Estimates from a network trained on simulations for real and hypothetical materials.

When paired Sc-on-Tl and Tl-on-Sc antisites in TlScAs₂ (space group I-42d, tetragonal) (charge: 0) is calculated with ML-r2SCAN+rVV10, the antisite pair formation energy (nearby sites) is 1.05 eV. When paired Zr-on-Nb and Nb-on-Zr antisites in Ca₇Zr₂NbN₉ (space group P2₁/m, monoclinic) (charge: 0) is calculated with ML-DFT (r2SCAN), the antisite pair formation energy (nearby sites) is -0.17 eV. We ran ML-DFT (r2SCAN) on paired Ir-on-Sn and Sn-on-Ir antisites in USnIr₂WO₁₂ (space group I4/m, tetragonal) (charge: 0) and found that its antisite pair formation energy (nearby sites) is 0.20 eV. We ran ML-DFT (r2SCAN) on paired Ga-on-Ti and Ti-on-Ga antisites in Ti₇Ga₄₅ (space group C2/m, monoclinic) (charge: 0) and found that its antisite pair formation energy (nearby sites) is 1.25 eV. We ran ML-DFT (r2SCAN) on paired Li-on-Ge and Ge-on-Li antisites in LiGeBO₄ (space group I-4, tetragonal) (charge: 0) and found that its antisite pair formation energy (nearby sites) is 3.43 eV. When Ni and Pd on each other's sites in Y3Ni3Pd2 (space group Pnma) (charge: 0) is calculated with ML-DFT (r2SCAN), the antisite pair formation energy (nearby sites) is 0.25 eV. We ran ML-DFT (r2SCAN) on Ru and Ge on each other's sites in GeRu7O16 (space group Immm) (charge: 0) and found that its antisite pair formation energy (nearby sites) is -0.15 eV. When Zr and Ga on each other's sites in Ga7Zr (space group Fm-3m) (charge: 0) is calculated with ML-DFT (r2SCAN), the antisite pair formation energy (nearby sites) is 1.35 eV. We ran ML-DFT (r2SCAN) on paired Ta-on-C and C-on-Ta antisites in Ta(CN₂)N (space group P-6m2, hexagonal) (charge: 0) and found that its antisite pair formation energy (nearby sites) is 4.90 eV. When paired Ge-on-Ti and Ti-on-Ge antisites in TiGeSi (space group Cmcm, orthorhombic) (charge: 0) is calculated with ML-DFT (r2SCAN), the antisite pair formation energy (nearby sites) is 3.22 eV. When paired Ti-on-V and V-on-Ti antisites in Ti₄VSi₃ (space group P-31m, trigonal) (charge: 0) is calculated with ML-DFT (r2SCAN), the antisite pair formation energy (nearby sites) is 0.34 eV. When paired Pd-on-Ag and Ag-on-Pd antisites in Pd₂Ag₃ (space group Immm, orthorhombic) (charge: 0) is calculated with ML-DFT (r2SCAN), the antisite pair formation energy (nearby sites) is 0.27 eV. When Ag and Te on each other's sites in Mn6Ag4Te11 (space group R-3m) (charge: 0) is calculated with ML-r2SCAN+rVV10, the antisite pair formation energy (nearby sites) is 1.43 eV. When paired Zr-on-S and S-on-Zr antisites in ZnZr₆S₄ (space group Cmcm, orthorhombic) (charge: 0) is calculated with ML-DFT (r2SCAN), the antisite pair formation energy (nearby sites) is 4.05 eV. When paired Os-on-Ba and Ba-on-Os antisites in BaOsO₃ (space group Pnma, orthorhombic) (charge: 0) is calculated with ML-DFT (r2SCAN), the antisite pair formation energy (nearby sites) is 6.03 eV. We ran ML-DFT (r2SCAN) on paired B-on-Be and Be-on-B antisites in CsBe₂(BO₃)F₂ (space group R-3c, rhombohedral) (charge: 0) and found that its antisite pair formation energy (nearby sites) is 1.60 eV. When Ba and Ca on each other's sites in BaCaZr2O6 (space group Cmmm) (charge: 0) is calculated with ML-DFT (r2SCAN), the antisite pair formation energy (nearby sites) is 0.39 eV. We ran ML-DFT (r2SCAN) on paired Hf-on-C and C-on-Hf antisites in Hf₆C₅S (space group C2/m, monoclinic) (charge: 0) and found that its antisite pair formation energy (nearby sites) is 12.00 eV. When paired Cu-on-Ta and Ta-on-Cu antisites in Ta₁₄CuS₂ (space group R-3, rhombohedral) (charge: 0) is calculated with ML-DFT (r2SCAN), the antisite pair formation energy (nearby sites) is 0.34 eV. When paired Sn-on-Ti and Ti-on-Sn antisites in Sn₃TiO₈ (space group P-1, triclinic) (charge: 0) is calculated with ML-DFT (r2SCAN), the antisite pair formation energy (nearby sites) is -0.12 eV. We ran ML-r2SCAN+U on paired Cr-on-Cd and Cd-on-Cr antisites in CrCd₂O₄ (space group I4₁/a, tetragonal) (charge: 0) and found that its antisite pair formation energy (nearby sites) is 2.01 eV. When Pd and Sb on each other's sites in PdAu2Sb6 (space group P-31m) (charge: 0) is calculated with ML-DFT (r2SCAN), the antisite pair formation energy (nearby sites) is 1.64 eV. When paired Ta-on-Sc and Sc-on-Ta antisites in Sc₅Ta₂N₈ (space group C2/m, monoclinic) (charge: 0) is calculated with ML-DFT (r2SCAN), the antisite pair formation energy (nearby sites) is -0.23 eV. We ran ML-r2SCAN+U on paired Mg-on-Mn and Mn-on-Mg antisites in murdochite-type Mg₆MnO₈ (charge: 0) and found that its antisite pair formation energy (nearby sites) is 2.36 eV.